Predictions of a model fitted to DFT for known or invented materials (not first-principles results).

We ran ML-r2SCAN+U on BaMnCr3As2O16 (space group C2/m) and found that its zero point energy is 78 meV/atom.